Rough figures, taken from calculations and perturbed at random

At the approximate HSE06 level, C on O's site next to Mg on Al's site in α-Al2O3 shows an energy lowering upon pairing, C_O(-1) + Mg_Al(-1) → C_O–Mg_Al(-2) of -0.92 eV.
According to approximate HSE06, C on the O site next to an extra, interstitial F atom in monoclinic ZrO2 [P21/c] (remark: C_O–F_i(+4) can rearrange into a lower defect; C_O–F_i can rearrange into a lower defect; F_i can rearrange into a lower defect) has a binding energy for C_O(+5) + F_i(-1) → C_O–F_i(+4) of 2.85 eV.
At the approximate HSE06 level, the nearest-neighbour pair of the Si monovacancy and S occupying one Si site in silicon shows a pair binding energy (S_Si(0) + v_Si(-1) → S_Si–v_Si(-1)) of 2.64 eV.
According to approximate HSE06, the Fe_Ga-N_O complex in β-Ga2O3 [C2/m] has a binding energy for all-neutral constituents of -0.33 eV.
At the approximate HSE06 level, the As_N-Fe_Ga complex in wurtzite GaN [P63mc] shows a binding energy for all-neutral constituents of 0.21 eV.
At the approximate HSE06 level, a complex of Mg at a site normally held by Hf and Mg on the Hf sublattice at nearest-neighbour separation in monoclinic HfO2 shows a complex binding energy for total charge -2 of 0.83 eV.
According to approximate HSE06, the O_As-Se_As pair in zinc-blende GaAs [F-43m] (remark: the host may rearrange around O_As–Se_As(0)) has a charge-neutral pair binding energy of 1.07 eV.